Surrogate-model predictions

We ran ML-estimated r2SCAN+rVV10 on a film of AuCu3-type TmIn3(100) on fcc Ag(100) and found that its interface separation energy is 1.96 J m-2.
We ran ML-estimated r2SCAN+rVV10 on a film of orthorhombic IrSi(101) on rock-salt NaH(100) (remark: this method failed a lab check: work of separation) and found that its interface separation energy is 1.01 J m-2.
We ran ML-estimated r2SCAN+rVV10 on Al3Sc(111) bonded to rutile-structured TiO2(101) (remark: this method failed a lab check: a work of adhesion's change between two substrates) and found that its work of interfacial separation per unit area is 1.74 J m-2.
We ran ML-estimated r2SCAN+rVV10 on a film of tetragonal TiAlN2(110) [rock salt (100)] on brownmillerite Ba2In2O5(100) (remark: this method failed a lab check: work of separation) and found that its interface separation energy is 2.4 J m-2.
When a film of tetragonal TaAs(001) on orthorhombic W2C(111) is calculated with ML-estimated r2SCAN+rVV10, the interface separation energy is 4.48 J m-2.
When a film of δ-Ni2Si(100) on fcc Pd(111) is calculated with ML-estimated r2SCAN+rVV10, the interface separation energy is 4.21 J m-2.
We ran ML-estimated r2SCAN+rVV10 on a film of trigonal MgBr2(0001) on orthorhombic SrV2O6(001) and found that its interface separation energy is 0.19 J m-2.
When a film of fcc Au(100) on D0a TaNi3(010) is calculated with ML-estimated r2SCAN+rVV10, the interface separation energy is 3.6 J m-2.